Surrogate-model predictions

LiGaO2(010)–Os(0001) interface by ML-estimated r²SCAN+rVV10 (remark: this method failed a lab check: a work of adhesion's change between two substrates) → interface separation energy 1.6 J/m^2
Pnma NdRhO3(001)/F-43m GaAs(110) junction by ML-estimated r²SCAN+rVV10 → work of separation per unit area 1.7 J/m^2
Pm-3m SrMg(100)/P4/nmm TaMoN(001) junction by ML-estimated r²SCAN+rVV10 → work of separation per unit area 1.7 J/m^2
F-43m ZnS(110)/C2/m AlNbO4(110) junction by ML-estimated r²SCAN+rVV10 → work of separation per unit area 0.6 J/m^2
R-3m CsICl2(01-12)/R-3m B6P(01-12) junction by ML-estimated r²SCAN+rVV10 → work of separation per unit area 1.8 J/m^2
Fm-3m LaH2(110)/Cc Ga2Se3(010) junction by ML-estimated r²SCAN+rVV10 (remark: this method failed a lab check: work of separation) → work of separation per unit area 1.8 J/m^2
P63mc ZnO(11-20) on P-3m1 Rb2PtC2(10-10) by ML-estimated r²SCAN+rVV10 → work of separation per unit area 0.7 J/m^2
Ima2 Ca2Ga2O5(010)/Pnma YAlO3(001) junction by ML-estimated r²SCAN+rVV10 → work of separation per unit area 2.9 J/m^2
SrF2(111)–Os(0001) interface by ML-estimated r²SCAN+rVV10 (remark: this method failed a lab check: a work of adhesion's change between two substrates) → interface separation energy 0.6 J/m^2
Pm-3m FeNi3(100) on Immm Nb3B4(001) by ML-estimated r²SCAN+rVV10 → work of separation per unit area 4.6 J/m^2
Fd-3m LaRh2(111)/P21/c MoO2(010) junction by ML-estimated r²SCAN+rVV10 → work of separation per unit area 2.4 J/m^2
R-3m Ge4As2Te7(0001) on P-3m1 La2O2Se(0001) by ML-estimated r²SCAN+rVV10 → work of separation per unit area 0.5 J/m^2